Surrogate-model predictions for materials that may not exist (not simulated directly):

[ML-r²SCAN, quasi-harmonic to first order] hexagonal AuPd2Tl intermetallic (P63/mmc): mean linear thermal expansion at 300 K by r2SCAN = 16.7 10⁻⁶/K
[ML-DFT (r2SCAN)] tetragonal yttrium gadolinium palladium silicide (YGdPd4Si4) (P4/mmm): shear modulus = 59 GPa
[ML-r²SCAN+rVV10 with HSE06 band edges] Fd-3m LaRu2(111) on Aem2 Bi2TeO5(100) (remark: this method failed a lab check): electron barrier = 0.63 eV
[ML-HSE06 + spin-orbit coupling] interface of CdSe with In0.75Al0.25As0.375P0.625 on InP(110) (remark: this method failed a lab check): hole barrier from the first layer into the second = -0.33 eV
[ML-r²SCAN+rVV10, quasi-harmonic to first order] tetragonal NaGaPo2 (I4/mcm): mean linear thermal expansion at 300 K by r2SCAN = 28.8 10⁻⁶/K
[ML-DFT (r2SCAN)] Sr3Al2N4 (Pnna): mean lattice thermal conductivity with one isotope of each element at 300 K by the Boltzmann equation in r2SCAN = 3.8 W/(m K)
[ML-r²SCAN+rVV10 with HSE06 band edges] RhTe2/BiOBr monolayer contact (remark: this method failed a lab check): electron barrier = 0.23 eV
[ML-r²SCAN+rVV10] amorphous 60.7ZrO2–19La2O3–20.2TiO2 (mol%) (remark: a learned potential made the glass): Young's modulus = 112 GPa
[ML-r²SCAN+U] tetragonal manganese titanium tin oxide (MnTiSnO6) (P42nm): shear modulus = 113 GPa
[ML-r²SCAN+U] Ba7RaNb2Fe2O16 (P21): mean electron effective mass = 5.9 electron masses
[ML-r²SCAN with hybrid band edges] amorphous Al1O0.91N0.39 on 4H-SiC (remark: a learned potential made the glass; this method failed a lab check): electron barrier = 0.57 eV
[ML-DFT (r2SCAN)] WN on Ge(111): interface energy = -0.86 J/m²
[ML-r²SCAN+rVV10] VIrS4 (C2/c): formation energy = -0.70 eV per atom
[ML-r²SCAN+rVV10] monoclinic Mg3ZnGa2Sb9P (C2), temperature: 300: mean lattice thermal conductivity with one isotope of each element at 300 K by the Boltzmann equation in r2SCAN = 6.0 W/(m K)
[ML-hybrid DFT (HSE06)] rhombohedral DySbO3 (R-3): electronic permittivity = 3.73
[ML-r²SCAN+U] tetragonal rubidium scandium oxide (Rb2Sc4O9) (P42/m) (remark: without LO-TO splitting): highest zone-center phonon frequency = 966 cm⁻¹
[ML-r²SCAN+rVV10] Pmn21 Cu3AsS4 (010)/I-42d SiO2 (110) (remark: this method failed a lab check): work of separation = 0.97 J/m²
[ML-DFT (r2SCAN)] amorphous Ti73B22Ni5 (remark: a learned potential made the glass; the modulus is about 15% above a fully relaxed glass's): Young's modulus = 130 GPa
[ML-DFT (r2SCAN)] film of Sn3Au on a-Al2O3 (remark: a learned potential made the glass): unrelaxed work of separation = 0.44 J/m²
[ML-r²SCAN, quasi-harmonic to first order] hexagonal Nb2CSb (P63/mmc): mean linear thermal expansion at 300 K by r2SCAN = 7.6 10⁻⁶/K
[ML-DFT (r2SCAN)] Gd2Ni2Hg4Te2O15 (R-3): hole mass = 4.9 m_e
[ML-r²SCAN, quasi-harmonic to first order] monoclinic Ca2Mg9GaAu6 intermetallic (Cm): mean linear thermal expansion at 300 K by r2SCAN = 16.4 10⁻⁶/K
[ML-DFT (r2SCAN)] triclinic Y3Er3SiHgSe4 (P1) (remark: 4f levels left out): estimated band gap = 0.00 eV
[ML-r²SCAN+rVV10] triclinic P15H11BrO2S (P-1): mean electron effective mass = 3.4 electron masses